Task: estimate the ML-DFT (r2SCAN) result for CsSbClF3 (Pbca).
Answer: negative ratio of transverse to axial strain 0.30

Task: estimate the ML-DFT (r2SCAN) result for Bi₄Ni₅Pr₂ (C2/m).
Answer: negative ratio of transverse to axial strain 0.33

Q: What does ML-DFT (r2SCAN) give for Pt₄La₃Mg (Pm)?
A: The negative ratio of transverse to axial strain is 0.36.

Q: What does ML-DFT (r2SCAN) give for LiCu₄Ti (Pmmm)?
A: The negative ratio of transverse to axial strain is 0.33.

Task: estimate the ML-DFT (r2SCAN) result for Ga₃Pd₄Ca₂Sb (Imm2).
Answer: negative ratio of transverse to axial strain 0.38

Q: What does ML-DFT (r2SCAN) give for Au2PS3 (P212121)?
A: The negative ratio of transverse to axial strain is 0.30.

Q: What does ML-DFT (r2SCAN) give for Y9In3O2 (P-3m1)?
A: The negative ratio of transverse to axial strain is 0.25.

Task: estimate the ML-DFT (r2SCAN) result for Ti₉Sc₃B₁₆C₂ (Amm2).
Answer: negative ratio of transverse to axial strain 0.14

Task: estimate the ML-DFT (r2SCAN) result for InPd₃Ba₂ (R-3m).
Answer: negative ratio of transverse to axial strain 0.37

Task: estimate the ML-DFT (r2SCAN) result for Ga₃Ni₄Mg (R-3m).
Answer: negative ratio of transverse to axial strain 0.34

Q: What does ML-DFT (r2SCAN) give for Al₂Sc₁₂CaSi₂C (P1)?
A: The negative ratio of transverse to axial strain is 0.26.

Task: estimate the ML-r2SCAN+rVV10 result for La₆NTe₅ (C2/m).
Answer: negative ratio of transverse to axial strain 0.29

Task: estimate the ML-DFT (r2SCAN) result for Al₅Cu₂La (Immm).
Answer: negative ratio of transverse to axial strain 0.22

Task: estimate the ML-DFT (r2SCAN) result for Co₂Y₃Se (P4/mmm).
Answer: negative ratio of transverse to axial strain 0.24

Q: What does ML-DFT (r2SCAN) give for AlHf₄P (P4/mcc)?
A: The negative ratio of transverse to axial strain is 0.23.

Task: estimate the ML-r2SCAN+U result for Ni₄V₁₂Mn₃O₃₆ (R3).
Answer: negative ratio of transverse to axial strain 0.30

Q: What does ML-DFT (r2SCAN) give for Zn₆CuSr (P4/mmm)?
A: The negative ratio of transverse to axial strain is 0.34.

Task: estimate the ML-DFT (r2SCAN) result for Al₅Rh₂La (Immm).
Answer: negative ratio of transverse to axial strain 0.29

Task: estimate the ML-DFT (r2SCAN) result for Ga₆RhCo₅ (Cmmm).
Answer: negative ratio of transverse to axial strain 0.29

Task: estimate the ML-DFT (r2SCAN) result for Ga₂Na₈Si (C2/m).
Answer: negative ratio of transverse to axial strain 0.28

Q: What does ML-r2SCAN+rVV10 give for Mg₃Cu₂Cl₈ (C2/m)?
A: The negative ratio of transverse to axial strain is 0.31.

Q: What does ML-r2SCAN+U give for MgNb4PO12 (P1)?
A: The negative ratio of transverse to axial strain is 0.29.

Task: estimate the ML-r2SCAN+rVV10 result for GaCa₂SbSe₅ (P-1).
Answer: negative ratio of transverse to axial strain 0.27

Task: estimate the ML-DFT (r2SCAN) result for Bi₂AlBa₃Si₂ (P3m1).
Answer: negative ratio of transverse to axial strain 0.26

Q: What does ML-DFT (r2SCAN) give for Be(BrO3)2 (Pa-3)?
A: The negative ratio of transverse to axial strain is 0.22.

Task: estimate the ML-DFT (r2SCAN) result for TlAgO₂ (R-3m).
Answer: negative ratio of transverse to axial strain 0.43

Task: estimate the ML-DFT (r2SCAN) result for Rh₆Co₈NbZr (C2/m).
Answer: negative ratio of transverse to axial strain 0.32

Task: estimate the ML-r2SCAN+rVV10 result for V₂NbSb₁₅O₄₅ (P-4).
Answer: negative ratio of transverse to axial strain 0.25

Task: estimate the ML-DFT (r2SCAN) result for Zr6CuAs2 (P42/mmc).
Answer: negative ratio of transverse to axial strain 0.27

Q: What does ML-DFT (r2SCAN) give for TaMn2 (P2/c)?
A: The negative ratio of transverse to axial strain is 0.17.

Task: estimate the ML-DFT (r2SCAN) result for BiCuSb₂O₈ (P2₁/m).
Answer: negative ratio of transverse to axial strain 0.28

Task: estimate the ML-DFT (r2SCAN) result for GaHgSeP (I2₁2₁2₁).
Answer: negative ratio of transverse to axial strain 0.31